Surrogate-model predictions

When the I_Si–V_Si complex carrying total charge +2 in SiC (space group P63mc) (4H) is calculated with ML-predicted r2SCAN, the migration barrier is 5.88 eV.

When vacancy-assisted Hf on Zn sites (with V_Zn) carrying total charge 0 in ZnSe (zinc-blende) is calculated with ML-estimated r2SCAN, the migration barrier is 1.59 eV.

When Cd(i) [+2] in cubic BN is calculated with ML-estimated HSE06, the activation energy for migration is 1.68 eV.

When interstitial copper diffusion in MgO (space group Fm-3m) (rock-salt, charge +2) is calculated with estimated r2SCAN, the activation energy for migration is 0.68 eV.

When migration of interstitial Br in C (space group Fd-3m) (diamond-cubic, charge +3) is calculated with surrogate r2SCAN, the migration barrier is 5.16 eV.

When the F_Si–V_Si complex [0] in silicon is calculated with ML-estimated r2SCAN, the migration energy is 2.28 eV.

We ran ML-predicted r2SCAN on I migration by the interstitial mechanism in BeO (space group P63mc) (wurtzite, charge -1) and found that its long-range migration barrier is 1.96 eV.

We ran ML-r2SCAN on interstitially diffusing W, q = +6 in HfO2 (space group P21/c) (monoclinic) and found that its hopping barrier for long-range diffusion is 2.43 eV.

When Cd migration by the interstitial mechanism in ZrO2 (space group P21/c) (monoclinic, charge 0) is calculated with estimated r2SCAN, the migration energy is 2.13 eV.

We ran ML-estimated r2SCAN on migration of interstitial manganese in Si2N2O (space group Cmc21) (orthorhombic, charge +1) and found that its hopping barrier for long-range diffusion is 0.35 eV.

We ran ML-predicted r2SCAN on vacancy-mediated C_O (V_O partner) [0] in GeO2 (rutile) and found that its migration barrier is 2.89 eV.

We ran ML-r2SCAN on carbon hopping via vacancies in La2O3 (space group P-3m1) (hexagonal, on O's site, paired with a vacancy of O, charge -2) and found that its migration enthalpy is 2.18 eV.

When vacancy-mediated bromine diffusion in Al2O3 (space group C2/m) (θ-phase, on O's site, paired with a vacancy of O, charge +1) is calculated with surrogate r2SCAN, the diffusion barrier is 4.33 eV.

When vanadium migration by the interstitial mechanism in InP (space group F-43m) (zinc-blende, charge +1) is calculated with ML-estimated DFT (r2SCAN), the migration barrier is 1.02 eV.

When the +2 state of S in interstitial configuration in zircon, ZrSiO4 is calculated with ML-r2SCAN, the migration barrier is 1.4 eV.

We ran estimated r2SCAN on Si interstitial in charge state 0 in In0.5Ga0.5As, with In and Ga in alternate (001) planes (the real alloy is mostly random) and found that its migration barrier is 0.57 eV.